Estimates from a network trained on simulations for materials that may not exist.

According to ML-DFT-r2SCAN, a neutral Co vacancy defect in intermetallic CoPt (P4/mmm) (cobalt-rich environment) has an energy of formation of 1.27 eV.

At the ML-DFT-r2SCAN level, a neutral Cd vacancy defect in copper cadmium indium sulfide (Cu₂CdIn₂S₅) (Cm) (cadmium-rich environment) shows an energy of formation of 1.63 eV.

According to ML-DFT-r2SCAN, a neutral Y vacancy in Y8ScAl7O24 (P-1) (Y-rich) has an energy of formation of 13.98 eV.

According to ML-DFT-r2SCAN, a neutral Ni vacancy in HfNiGe (Pnma) (Ni-rich) has an energy of formation of 1.54 eV.

According to ML-DFT-r2SCAN, a neutral Mg vacancy defect in MgBeSiB₅ (P2₁/c) (magnesium-rich environment) has an energy of formation of 2.45 eV.

According to ML-DFT-r2SCAN, a neutral O vacancy defect in C₁₀H₂₀O₂ (P2₁) (oxygen-rich environment) has an energy of formation of 3.29 eV.

At the ML-DFT-r2SCAN level, a neutral Br vacancy defect in Ca₂SbBr (R3̄m) (bromine-rich environment) shows an energy of formation of 4.12 eV.

At the ML-DFT-r2SCAN level, a neutral Ta vacancy defect in 1:2 ordered perovskite Ba₃ZnTa₂O₉ (tantalum-rich environment) shows an energy of formation of 15.19 eV.

According to ML-DFT-r2SCAN, a neutral Cr vacancy in BaCrO4 (P21/c) (Cr-rich) has an energy of formation of 10.54 eV.

At the ML-DFT-r2SCAN level, a neutral Nb vacancy defect in gallium niobium nitride (Ga₇NbN₈) (Fm3̄m) (niobium-rich environment) shows an energy of formation of 1.05 eV.

At the ML-DFT-r2SCAN level, a neutral Sb vacancy defect in calcium copper antimonide (Ca₂Cu₂Sb₁₅) (R3̄m) (antimony-rich environment) shows an energy of formation of 0.19 eV.

At the ML-DFT-r2SCAN level, a neutral Re vacancy defect in tantalum rhenium silicide (Ta₁₁ReSi₂₄) (C2) (rhenium-rich environment) shows an energy of formation of 2.46 eV.